Estimates, from a fitted model

For each compound: ML-estimated band gap [electron volts]; ML-estimated polycrystalline bulk modulus [GPa]; ML-estimated average atomic volume [Å³/atom]; ML-estimated highest zone-centre phonon frequency [cm⁻¹]
LiBe2O4, 3.73, 69, 8.67, 1100
Eu₀.₉₇Sr₀.₀₃Cd₂Sb₂, 0.50, 40.7, 29.7, 140
Bi₀.₂₅Sb₀.₇₅TeI, 0.79, 22.4, 35.6, 180
Mg0.022Zn0.66Cd0.418Cu1.85SnS4.1, 1.41, 69, 20.6, 360
GaIn₅S₉, 2.33, 54, 23.2, 380
barium copper niobate, 2.52, 135, 13.63, 800
SmTeClO, 1.87, 52, 22.8, 550
Ag₂TiCs₂Se₄, 2.02, 22.2, 30.2, 310